In0.875Ga0.125As0.5625Sb0.4375/In0.8125Al0.1875As on In0.375Al0.625As(001); ML-HSE06+SOC (remark: this method failed a lab check); valence band offset (first layer relative to the second layer): 0.7 eV